Estimated by a model fitted to DFT

crystal & symmetry & system & theory & remark & result \\
\hline
rhombohedral LaAlO3 & - & Mo_La-V_O complex & surrogate HSE06 & shallow levels aren't counted & transition level for +5/+4 relative to the VBM 1.68 eV \\
Cu2O & Pn-3m & interstitial Fe diffusion, cuprite, charge +1 & surrogate r2SCAN & - & migration barrier 0.5 eV \\
Hf0.5Zr0.5O2 in hafnia's polar orthorhombic form, with Hf and Zr in alternate (001) planes & - & substitutional sodium on the hafnium sublattice beside substitutional silver on the hafnium sublattice & ML-HSE06 & shallow levels aren't counted & transition level for 0/-1 relative to the VBM 0.89 eV \\
wurtzite BeO & P63mc & single Ti atom replacing Be next to Si occupying one Be site & ML-estimated HSE06 & - & binding energy of the +2 complex 0.27 eV \\
β-Ga2O3 & - & Al on Ga's site next to interstitial Be & ML-HSE06 & - & energy gain upon Al_Ga(0) + Be_i(+2) → Al_Ga–Be_i(+2) 0.02 eV \\
tetragonal ZrO2 & - & Mo interstitial in charge state 0 & ML-predicted HSE06 & - & migration enthalpy 1.71 eV \\
zinc-blende GaP & - & nearest-neighbour configuration of a vacancy on the Ga sublattice and one S atom in place of a host P atom & ML-estimated HSE06 & - & charge-conserving binding energy for S_P(+1) + v_Ga(0) → S_P–v_Ga(+1) 0.59 eV \\
InP & - & S_P + V_P complex [-2], zinc-blende & surrogate HSE06 & - & long-range migration barrier 2.4 eV \\
4H-SiC & P63mc & nearest-neighbour pair of substitutional Mg on the Si site and an interstitial N atom & ML-estimated HSE06 & shallow levels aren't counted & position of the +1/0 level above the VBM 0.57 eV \\
wurtzite GaN & - & As_N substitutional defect with one O atom in an interstitial position as its nearest neighbour & estimated HSE06 & - & binding energy for all-neutral constituents 0.08 eV \\
2H-WS2 & P63/mmc & Sc on the W sublattice with Ge at a site normally held by W as its nearest neighbour & ML-HSE06 & - & binding energy when E_F lies at the conduction band's bottom -1.53 eV \\
Al2O3 & - & 0 state of W atom at an interstitial site, corundum & surrogate r2SCAN & - & long-range migration barrier 2.32 eV \\
bulk 2H-WSe2 & - & Ga_W substitution paired with a vacancy on the selenium site & ML-estimated HSE06 & shallow levels aren't counted & ε(-2/-3) measured down from the conduction band edge 0.24 eV \\
bulk 2H-MoS2 & - & beryllium substituting for molybdenum paired with a F_i interstitial & ML-predicted HSE06 & - & charge-conserving binding energy for Be_Mo(-1) + F_i(-1) → Be_Mo–F_i(-2) 0.19 eV \\
zinc-blende BAs & - & Mn substituting for B adjacent to Si on the As sublattice & ML-estimated HSE06 & - & fixed-charge binding energy for Mn_B(0) + Si_As(-1) + h⁺ → Mn_B–Si_As(0) 0.23 eV \\
C & Fd-3m & Pd_i [+2], diamond-cubic & ML-HSE06 & - & diffusion barrier 2.17 eV \\